Approximate values: calculated results with some random noise added.

Approximate HSE06 hybrid DFT predicts the (3+/2+) CTL above the VBM for a N–N defect pair (N_O–N_O) in alpha-quartz silica (remark: the host may rearrange around N_O–N_O(+3); N_O–N_O(+3) may not be converged; the host may rearrange around N_O–N_O(+2)) to be 0.13 eV.
For a Nb–Si defect pair (Nb_Zr–Si_Zr) in monoclinic zirconia (P21/c, monoclinic), we find the approximate HSE06 hybrid DFT (+/0) CTL above the VBM to be 3.81 eV.
For Na on Sn's site next to a vacancy of O in α-SnO (P4/nmm) (remark: at or just beyond a band edge in HSE06), approximate HSE06 hybrid DFT gives the (+/-) CTL above the VBM as about 0.9 eV.
For interstitial F next to interstitial F in bixbyite In2O3 (Ia-3) (remark: F_i–F_i can rearrange into a lower defect), approximate PBE0 gives the (-/2-) CTL above the VBM as about 1.83 eV.
The approximate PBE0 prediction for the (-/2-) CTL above the VBM of an In–Sc defect pair (In_Hf–Sc_Hf) in m-hafnium oxide is about 1.2 eV.
Note on a Ge–Mg defect pair (Ge_Al–Mg_Al) in alpha-alumina: (0/2-) CTL above the VBM with approximate PBE0 is 6.61 eV.
The approximate HSE06 hybrid DFT data give the (0/-) CTL above the VBM for a B–vacancy defect pair (B_Ga–V_Ga) in zincblende gallium arsenide (F-43m, cubic) (remark: B_Ga–v_Ga can rearrange into a lower defect) as 0.96 eV.
For reference, the approximate HSE06 hybrid DFT (0/-) CTL above the VBM for C on Ge's site next to a vacancy of Ge in diamond-cubic Ge (Fd-3m) is 0.56 eV.
For a F–Ta defect pair (F_S–Ta_Mo) in 2H-molybdenum disulfide, we find the approximate r2SCAN meta-GGA (0/-) CTL above the VBM to be 1.00 eV.
Evaluating the (-/2-) CTL above the VBM for a C–Nb defect pair (C_O–Nb_Zr) in monoclinic zirconia with approximate HSE06 hybrid DFT gives 5.0 eV.
Entry for a C–C defect pair (C_Ga–C_Ga) in wurtzite gallium nitride: approximate r2SCAN meta-GGA (-/2-) CTL above the VBM = 2.92 eV.
This section concerns Ga on Si's site next to interstitial C in 4H-SiC (P63mc), whose (0/-) CTL above the VBM in approximate r2SCAN meta-GGA is 2.15 eV.
Question: For S on N's site next to Ti on Al's site in wurtzite AlN (P63mc), what is the (+/0) CTL above the VBM in approximate r2SCAN meta-GGA? Answer: 3.53 eV.
Approximate PBE0 predicts the (-/2-) CTL above the VBM for a Mg–vacancy defect pair (Mg_Si–V_N) in β-silicon nitride to be 4.77 eV.
Applied to a substitutional La impurity at the Hf site (La_Hf) in ferroelectric orthorhombic hafnium oxide (remark: the host may rearrange around La_Hf(+1); the host may rearrange around La_Hf(+2)), approximate HSE06 hybrid DFT gives the (2+/+) CTL above the VBM as about 0.6 eV.
This section concerns F on N's site in wurtzite GaN (P63mc), whose (2+/0) CTL above the VBM in approximate HSE06 hybrid DFT is about 3.2 eV.
